Estimates for ideal, clean interfaces

{"compound": "I41md NbAs(103) on Ia-3 Gd2O3(110)", "method": "estimated r²SCAN+rVV10", "remark": "this method failed a lab check: work of separation", "W_sep [J/m2]": 1.3}
{"compound": "I4/m Zr5Te4(100)/P4/mmm MnIr(112) interface", "method": "estimated r²SCAN+rVV10", "W_sep [J/m2]": 2.2}
{"compound": "R-3m Ba3As2O8(01-12)/Pnma LaCrO3(001) interface", "method": "estimated r²SCAN+rVV10", "W_sep [J/m2]": 1.2}
{"compound": "Fm-3m CoSi2(110)/P4/nmm LaSF(001) interface", "method": "estimated r²SCAN+rVV10", "remark": "this method failed a lab check: work of separation", "W_sep [J/m2]": 1.1}
{"compound": "P6_3/mmc AuSn(0001)/Pm-3m Pd3Sn(111) interface", "method": "estimated r²SCAN+rVV10", "W_sep [J/m2]": 2.2}
{"compound": "P63mc MgTe(11-20) on P-3m1 Ge2As2Te5(0001)", "method": "estimated r²SCAN+rVV10", "W_sep [J/m2]": 0.3}
{"compound": "P4/nmm AgLaOS(001)/R-3m RbYS2(0001) interface", "method": "estimated r²SCAN+rVV10", "W_sep [J/m2]": 0.9}
{"compound": "Pm-3m Sc3InN(110)/Im-3m Ir3Ge7(110) interface", "method": "estimated r²SCAN+rVV10", "W_sep [J/m2]": 3}
{"compound": "P6/mmm BaAg5(10-10)/Imma MgB7(011) interface", "method": "estimated r²SCAN+rVV10", "remark": "this method failed a lab check: work of separation", "W_sep [J/m2]": 2.1}
{"compound": "Pa-3 PdAs2(100)/I4/mmm Ba2PbO4(001) interface", "method": "estimated r²SCAN+rVV10", "remark": "this method failed a lab check: work of separation", "W_sep [J/m2]": 1.6}
{"compound": "P6_3/mmc BN(0001)/P-42_1m AgYTe2(100) interface", "method": "estimated r²SCAN+rVV10", "W_sep [J/m2]": 0.2}
{"compound": "Pm-3m RuAl(110)/R-3m RbTmO2(10-14) interface", "method": "estimated r²SCAN+rVV10", "remark": "this method failed a lab check: work of separation", "W_sep [J/m2]": 1.1}
{"compound": "P6_3/mmc Ti(0001)/R-3 CaPdF6(11-20) interface", "method": "estimated r²SCAN+rVV10", "remark": "this method failed a lab check: work of separation", "W_sep [J/m2]": 8}
{"compound": "Mg(0001) on Ti-ended Ti2AlC(0001) (211 MAX structure)", "method": "estimated r²SCAN+rVV10", "remark": "this method has passed no lab check, and failed one on pairs that react", "W_sep [J/m2]": 2.7}
{"compound": "I-4 Ni3P(110)/P4_2/mnm V8N(100) interface", "method": "estimated r²SCAN+rVV10", "W_sep [J/m2]": 4.6}
{"compound": "P-3m1 Ba5Ta4O15(0001)/R-3m Bi2Te3(0001) interface", "method": "estimated r²SCAN+rVV10", "W_sep [J/m2]": 0.3}